Q: What does ML-r2SCAN with HSE06 band edges give for K vacancy in KCaP3O9 [Pnma] (remark: further charges may be stable)?
A: The transition level above valence band (0/-1) is 1.82 eV.

Task: estimate the ML-r2SCAN+rVV10 with HSE06 band edges result for a Mg-for-U substitution in monoclinic USr₂Cs₃S₆ [C2/m] (remark: further charges may be stable).
Answer: transition level above valence band (0/-1) 1.20 eV

Task: estimate the ML-DFT-HSE06 result for a Se-on-Y antisite defect in cubic SiY₄Se₈ [F4̄3m] (remark: further charges may be stable).
Answer: transition level above valence band (0/-1) 0.92 eV

Q: What does ML-r2SCAN+rVV10 with HSE06 band edges give for a Li-for-Ba substitution in monoclinic SnBaSbP [Cc] (remark: further charges may be stable)?
A: The transition level above valence band (0/-1) is 0.01 eV.

Q: What does ML-DD-RSH-CAM give for a vacancy on the S sublattice in tetragonal ScMg₂CuS₄ [I4̄2m] (remark: further charges may be stable)?
A: The transition level above valence band (0/-1) is 3.77 eV.

Q: What does ML-r2SCAN with HSE06 band edges give for a C-for-Sb substitution in schafarzikite-type ZnSb₂O₄ (remark: further charges may be stable)?
A: The transition level above valence band (0/-1) is 1.44 eV.

Task: estimate the ML-DFT-HSE06 result for a native N interstitial in tetragonal AlGaN₂ [P4̄m2] (remark: further charges may be stable).
Answer: transition level above valence band (0/-1) 2.81 eV

Q: What does ML-r2SCAN+rVV10 with HSE06 band edges give for a vacancy on the O sublattice in monoclinic Se₁₈H₆F₆Sb₂O₄ [P2₁/c] (remark: further charges may be stable)?
A: The transition level above valence band (0/-1) is 1.31 eV.

Q: What does ML-r2SCAN+rVV10 with HSE06 band edges give for Ag on Hg's site in Hg2GeO4 [Fddd] (remark: further charges may be stable)?
A: The transition level above valence band (0/-1) is 1.45 eV.

Q: What does ML-DFT-HSE06 give for a Li-for-Ba substitution in orthorhombic SnCaBa [Pnma] (remark: further charges may be stable)?
A: The transition level above valence band (0/-1) is 0.00 eV.

Task: estimate the ML-r2SCAN with HSE06 band edges result for a W-for-Ta substitution in triclinic Ta₂Bi₄O₁₁ [P1̄] (remark: further charges may be stable).
Answer: transition level above valence band (0/-1) 3.38 eV

Task: estimate the ML-r2SCAN+rVV10 with HSE06 band edges result for In on Pb's site in Fr3TlPb7Cl18 [P-1] (remark: further charges may be stable).
Answer: transition level above valence band (0/-1) 1.67 eV

Task: estimate the ML-r2SCAN with HSE06 band edges result for As vacancy in In3AsP2 [Cc] (remark: further charges may be stable).
Answer: transition level above valence band (0/-1) 0.93 eV

Task: estimate the ML-r2SCAN+rVV10 with HSE06 band edges result for a native Rb interstitial in antiperovskite Rb₃OBr (remark: further charges may be stable).
Answer: transition level above valence band (0/-1) 2.08 eV

Q: What does ML-DFT-HSE06 give for a vacancy on the Tl sublattice in monoclinic C₆H₃I₂OTl [P2₁/c] (remark: further charges may be stable)?
A: The transition level above valence band (0/-1) is 0.65 eV.

Q: What does ML-DFT-HSE06 give for a Mg-for-Sc substitution in cubic ScF₃ (remark: further charges may be stable)?
A: The transition level above valence band (0/-1) is 1.31 eV.

Task: estimate the ML-r2SCAN+rVV10 with HSE06 band edges result for interstitial As in B8SbAs7 [F-43m] (remark: further charges may be stable).
Answer: transition level above valence band (0/-1) 0.96 eV

Q: What does ML-r2SCAN with HSE06 band edges give for a F-for-O substitution in orthorhombic GaZn₂O₂N [Cmc2₁] (remark: further charges may be stable)?
A: The transition level above valence band (0/-1) is 2.88 eV.

Q: What does ML-r2SCAN with HSE06 band edges give for a vacancy on the N sublattice in monoclinic Al₃GaN₄ [Cm] (remark: further charges may be stable)?
A: The transition level above valence band (0/-1) is 4.30 eV.

Q: What does ML-DFT-HSE06 give for a Ta-for-Se substitution in triclinic Cu₇ZnSe₄O₁₆ [P1̄] (remark: further charges may be stable)?
A: The transition level above valence band (0/-1) is 2.33 eV.

Q: What does ML-r2SCAN with HSE06 band edges give for interstitial C in Li2C2O4·6H2O [P-1] (remark: further charges may be stable)?
A: The transition level above valence band (0/-1) is 3.96 eV.

Task: estimate the ML-DFT-HSE06 result for a Si-for-B substitution in rhombohedral Sr₃B₂O₆ [R3̄c] (remark: further charges may be stable).
Answer: transition level above valence band (0/-1) 3.70 eV

Task: estimate the ML-DFT-HSE06 result for a Cl-for-O substitution in orthorhombic BaCO₃ [Pnma] (remark: further charges may be stable).
Answer: transition level above valence band (0/-1) 3.71 eV

Q: What does ML-r2SCAN with HSE06 band edges give for a native N interstitial in orthorhombic BeSiN₂ [Pmc2₁] (remark: further charges may be stable)?
A: The transition level above valence band (0/-1) is 3.21 eV.

Task: estimate the ML-r2SCAN+rVV10 with HSE06 band edges result for Mg on In's site in InAlSb2 [I-42d] (remark: further charges may be stable).
Answer: transition level above valence band (0/-1) 0.02 eV

Task: estimate the ML-r2SCAN+rVV10 with HSE06 band edges result for a N-on-F antisite defect in rhombohedral C₁₂H₁₈F₁₂FeN₆Sb₂ [R3̄] (remark: further charges may be stable).
Answer: transition level above valence band (0/-1) 2.25 eV

Q: What does ML-DFT-HSE06 give for a Hf-for-W substitution in orthorhombic ReWS₄ [Cmm2] (remark: further charges may be stable)?
A: The transition level above valence band (0/-1) is 0.15 eV.

Q: What does ML-r2SCAN with HSE06 band edges give for O on F's site in CaCuSF [P4/nmm] (remark: further charges may be stable)?
A: The transition level above valence band (0/-1) is 0.11 eV.

Q: What does ML-r2SCAN with HSE06 band edges give for H in an interstitial position in tetragonal Cu₂BaO₂ [I4₁/amd] (remark: further charges may be stable)?
A: The transition level above valence band (0/-1) is 1.98 eV.

Task: estimate the ML-r2SCAN with HSE06 band edges result for a vacancy on the P sublattice in triclinic CdZn₉Si₂P₁₉N [P1] (remark: further charges may be stable).
Answer: transition level above valence band (0/-1) 1.21 eV

Q: What does ML-DFT-r2SCAN give for a Ti-for-W substitution in hexagonal WS₂ [P6₃/mmc] (remark: further charges may be stable)?
A: The transition level above valence band (0/-1) is 0.17 eV.

Task: estimate the ML-r2SCAN with HSE06 band edges result for a vacancy on the Ba sublattice in orthorhombic BaTe₂N₆ [Cmcm] (remark: further charges may be stable).
Answer: transition level above valence band (0/-1) 0.28 eV